# Neural-network predictions for materials that may not exist (not calculations)

Within ML-r²SCAN with hybrid band edges, the 1L-WSe2/a-Sc0.7Cd0.3O1.35 interface (remark: a learned potential made the glass; this method failed a lab check) is found to have an electron barrier from WSe2 into Sc0.7Cd0.3O1.35 of 1.45 eV. Within ML-r²SCAN with hybrid band edges, the GaAs/a-La2S3 interface (remark: a learned potential made the glass; this method failed a lab check) is found to have an electron barrier from GaAs into La2S3 of 1.27 eV. the InSb/a-Ti0.7Ta0.3O1.56N0.39 interface was studied in ML-r²SCAN with hybrid band edges (remark: a learned potential made the glass; this method failed a lab check), where its electron barrier from InSb into Ti0.7Ta0.3O1.56N0.39 equals 1.60 eV. the GaN/a-Al0.9Si0.1O0.94P0.4 interface was studied in ML-r²SCAN with hybrid band edges (remark: a learned potential made the glass; this method failed a lab check), where its electron barrier from GaN into Al0.9Si0.1O0.94P0.4 equals 2.33 eV. amorphous Al2Ba2O5 on SiGe3 was studied in ML-r²SCAN with hybrid band edges (remark: a learned potential made the glass; this method failed a lab check), where its electron barrier from SiGe3 into Al2Ba2O5 equals 2.30 eV. the GaN/a-Si0.6Ge0.4O1.6 interface was studied in ML-r²SCAN with hybrid band edges (remark: a learned potential made the glass; this method failed a lab check), where its electron barrier from GaN into Si0.6Ge0.4O1.6 equals 2.58 eV. the InGaAs2/a-Hf0.6P0.4O2.2 interface was studied in ML-r²SCAN with hybrid band edges (remark: a learned potential made the glass; this method failed a lab check), where its electron barrier from InGaAs2 into Hf0.6P0.4O2.2 equals 3.78 eV. Within ML-r²SCAN with hybrid band edges, the InP/a-Zr0.8Ge0.2O2 interface (remark: a learned potential made the glass; this method failed a lab check) is found to have an electron barrier from InP into Zr0.8Ge0.2O2 of 2.22 eV. Within ML-r²SCAN with hybrid band edges, the 3C-SiC/a-Dy2Ti2O7 interface (remark: a learned potential made the glass; this method failed a lab check; 4f levels left out) is found to have an electron barrier from 3C-SiC into Dy2Ti2O7 of 1.81 eV. Within ML-r²SCAN with hybrid band edges, the Ge/a-Ta0.8Hf0.2O2.4 interface (remark: a learned potential made the glass; this method failed a lab check) is found to have an electron barrier from Ge into Ta0.8Hf0.2O2.4 of 1.77 eV. the 4H-SiC/a-Hf0.9Sc0.1O1.95 interface was studied in ML-r²SCAN with hybrid band edges (remark: a learned potential made the glass; this method failed a lab check), where its electron barrier from 4H-SiC into Hf0.9Sc0.1O1.95 equals 0.86 eV. Within ML-r²SCAN with hybrid band edges, amorphous Sc2Ti2O7 on GaN (remark: a learned potential made the glass; this method failed a lab check) is found to have an electron barrier from GaN into Sc2Ti2O7 of 0.99 eV. Within ML-r²SCAN with hybrid band edges, the 1L-MoSe2/a-Sc0.7Si0.3O1.65 interface (remark: a learned potential made the glass; this method failed a lab check) is found to have an electron barrier from MoSe2 into Sc0.7Si0.3O1.65 of 2.28 eV. Within ML-r²SCAN with hybrid band edges, the 1L-WSe2/a-Si2Nd2O7 interface (remark: a learned potential made the glass; this method failed a lab check; 4f levels left out) is found to have an electron barrier from WSe2 into Si2Nd2O7 of 2.38 eV. Within ML-r²SCAN with hybrid band edges, the 1L-WS2/a-P0.6Tb0.4O2.3 interface (remark: a learned potential made the glass; this method failed a lab check; 4f levels left out) is found to have an electron barrier from WS2 into P0.6Tb0.4O2.3 of 2.85 eV. the 1L-WSe2/a-Dy2O3 interface was studied in ML-r²SCAN with hybrid band edges (remark: a learned potential made the glass; this method failed a lab check; 4f levels left out), where its electron barrier from WSe2 into Dy2O3 equals 2.51 eV. Within ML-r²SCAN with hybrid band edges, amorphous In0.8Ta0.2O1.7 on 4H-SiC (remark: a learned potential made the glass; this method failed a lab check) is found to have an electron barrier from 4H-SiC into In0.8Ta0.2O1.7 of -1.73 eV. Within ML-r²SCAN with hybrid band edges, the GaN/a-Ti0.9Si0.1O2 interface (remark: a learned potential made the glass; this method failed a lab check) is found to have an electron barrier from GaN into Ti0.9Si0.1O2 of 0.78 eV. the SiGe3/a-Ti0.6Nb0.4O2.2 interface was studied in ML-r²SCAN with hybrid band edges (remark: a learned potential made the glass; this method failed a lab check), where its electron barrier from SiGe3 into Ti0.6Nb0.4O2.2 equals 0.72 eV. the GaN/a-Si0.6B0.4O1.54N0.17 interface was studied in ML-r²SCAN with hybrid band edges (remark: a learned potential made the glass; this method failed a lab check), where its electron barrier from GaN into Si0.6B0.4O1.54N0.17 equals 4.22 eV. Within ML-r²SCAN with hybrid band edges, the Si3Ge/a-Si0.8Mg0.2O1.8 interface (remark: a learned potential made the glass; this method failed a lab check) is found to have an electron barrier from Si3Ge into Si0.8Mg0.2O1.8 of 3.05 eV. the 1L-WSe2/a-La0.9Zn0.1O1.45 interface was studied in ML-r²SCAN with hybrid band edges (remark: a learned potential made the glass; this method failed a lab check), where its electron barrier from WSe2 into La0.9Zn0.1O1.45 equals 3.00 eV. the GaN/a-Ge0.9Zn0.1O1.9 interface was studied in ML-r²SCAN with hybrid band edges (remark: a learned potential made the glass; this method failed a lab check), where its electron barrier from GaN into Ge0.9Zn0.1O1.9 equals 0.83 eV. Within ML-r²SCAN with hybrid band edges, amorphous Hf0.8Si0.2O1.45N0.36 on GaN (remark: a learned potential made the glass; this method failed a lab check) is found to have an electron barrier from GaN into Hf0.8Si0.2O1.45N0.36 of 1.74 eV. Within ML-r²SCAN with hybrid band edges, the Ge/a-Ge0.7Zr0.3O2 interface (remark: a learned potential made the glass; this method failed a lab check) is found to have an electron barrier from Ge into Ge0.7Zr0.3O2 of 1.84 eV. Within ML-r²SCAN with hybrid band edges, the 3C-SiC/a-GaYO3 interface (remark: a learned potential made the glass; this method failed a lab check) is found to have an electron barrier from 3C-SiC into GaYO3 of 1.68 eV. Within ML-r²SCAN with hybrid band edges, amorphous B0.6Y0.4O1.5 on 4H-SiC (remark: a learned potential made the glass; this method failed a lab check) is found to have an electron barrier from 4H-SiC into B0.6Y0.4O1.5 of 1.68 eV. the 1L-MoS2/a-Ti0.8B0.2O1.63N0.18 interface was studied in ML-r²SCAN with hybrid band edges (remark: a learned potential made the glass; this method failed a lab check), where its electron barrier from MoS2 into Ti0.8B0.2O1.63N0.18 equals 0.52 eV. Within ML-r²SCAN with hybrid band edges, the Si/a-Si0.8Hf0.2O2 interface (remark: a learned potential made the glass; this method failed a lab check) is found to have an electron barrier from Si into Si0.8Hf0.2O2 of 2.69 eV. Within ML-r²SCAN with hybrid band edges, the Si/a-Sm0.7Sr0.3O1.35 interface (remark: a learned potential made the glass; this method failed a lab check; 4f levels left out) is found to have an electron barrier from Si into Sm0.7Sr0.3O1.35 of 1.29 eV. Within ML-r²SCAN with hybrid band edges, the InP/a-In0.8Zn0.2O1.4 interface (remark: a learned potential made the glass; this method failed a lab check) is found to have an electron barrier from InP into In0.8Zn0.2O1.4 of -0.73 eV. amorphous Al0.8Ta0.2O1.7 on InP was studied in ML-r²SCAN with hybrid band edges (remark: a learned potential made the glass; this method failed a lab check), where its electron barrier from InP into Al0.8Ta0.2O1.7 equals 2.79 eV.